Surrogate-model predictions

Pnma BaCu2S2(101) on P-3m1 Nd2O2S(0001)
functional: ML-predicted r²SCAN+rVV10
W_sep: 0.92 J m⁻²

hexagonal Pd2Ge(10-10)/monazite-type LaVO4(010)
functional: ML-predicted r²SCAN+rVV10
remark: this method failed a lab check: work of separation
W_sep: 0.7 J m⁻²